Estimates, from a fitted model

# ML-estimated formation enthalpy [eV atom⁻¹]; ML-estimated tensile modulus [GPa]
Cu3O4Rb2: -1.11 59
BrV2: -0.57 76
RhSbY: -1.05 133
I3Sn (#63): -0.43 14.1
Ba4CaH14Mg2: -0.56 70
BrITe: -0.21 19.4
Cs2BeF4 (R-3): -3.31 24.6
LaS9Sb3: -0.62 44.5
CuAs0.92P0.08O5.5H4 (P-1): -1.16 60
YAl1.3Cu0.7: -0.49 130
Cu5Mg (#216): -0.07 112
TcF4 (C2/m): -2.27 47.6
Ag2Ga3Hf3Li2Ni6: -0.43 149
AuCl4Cs: -1.09 13.0
Ag3La2Sb3: -0.71 75
Al8Dy4Ho: -0.53 130